| formula | functional | remark | work of separation [J/m²] |
|---|---|---|---|
| Cm AlGa3N4(010) [wurtzite (11-20)] on I41md TaP(001) | ML-r2SCAN+rVV10 | this method failed a lab check | 3.7 |
| film of SrMoO4(001) on InP(100), fit 2 | ML-r2SCAN+rVV10 | this method failed a lab check | 0.7 |
| film of RbTmS2(0001) on tetragonal MoO2(101), fit 2 | ML-r2SCAN+rVV10 | this method failed a lab check | 0.4 |
| film of TiC(100) on Si(111) | ML-r2SCAN+rVV10 | this method failed a lab check | 2.3 |
| F-43m SiC(110) on Cmce BaSiN2(010) | ML-r2SCAN+rVV10 | this method failed a lab check | 0.7 |
| film of AlF3(01-12) on Bi(0001) | ML-r2SCAN+rVV10 | this method failed a lab check | 0.2 |
| film of CdF2(110) on hexagonal La(0001) | ML-r2SCAN+rVV10 | this method failed a lab check | 3.3 |
| film of LuTaO4(010) on Si(100), fit 2 | ML-r2SCAN+rVV10 | this method failed a lab check | 0.9 |
| Pm-3m MgAu(100) on P21 Te2O5(001) | ML-r2SCAN+rVV10 | this method failed a lab check | 2.7 |
| film of TaNi2(001) on CuScO2(11-20) | ML-r2SCAN+rVV10 | this method failed a lab check | 2.0 |
| film of BaSi2O5(100) on Sr2NI(0001) | ML-r2SCAN+rVV10 | this method failed a lab check | 0.2 |
| film of Ti3InN(100) on MoSe2(0001) | ML-r2SCAN+rVV10 | this method failed a lab check | 1.2 |
| film of YIr2(110) on cubic ZnS(110) | ML-r2SCAN+rVV10 | this method failed a lab check | 2.0 |
| film of LaPt2(110) on Sr2SnS4(010) | ML-r2SCAN+rVV10 | this method failed a lab check | 1.8 |
| film of CuRhO2(10-11) on Ge(100) | ML-r2SCAN+rVV10 | this method failed a lab check | 2.3 |
| film of AgInTe2(001) on BaSnO3(100) | ML-r2SCAN+rVV10 | this method failed a lab check | 0.7 |
| film of Zr(10-11) on CaAg(010) | ML-r2SCAN+rVV10 | this method failed a lab check | 1.9 |
| Fm-3m Al(100) on Fm-3m NaCl(100), fit 2 | ML-r2SCAN+rVV10 | this method failed a lab check | 0.2 |
| film of Ta2N(10-10) on Nb2Se9(001) | ML-r2SCAN+rVV10 | this method failed a lab check | 3.1 |
| film of Cs2P3(001) on Ca3V2O8(100) | ML-r2SCAN+rVV10 | this method failed a lab check | 0.4 |
| film of Dy(0001) on Hf(10-11), fit 2 | ML-r2SCAN+rVV10 | this method failed a lab check | 3.0 |
| P42/mnm IrO2(110) on Pnma Bi2S3(100) | ML-r2SCAN+rVV10 | this method failed a lab check | 1.2 |
| film of MgS(100) on rhombohedral BaTiO3(11-20) | ML-r2SCAN+rVV10 | this method failed a lab check | 0.8 |
| film of LuRh2(100) on SrS(100) | ML-r2SCAN+rVV10 | this method failed a lab check | 1.4 |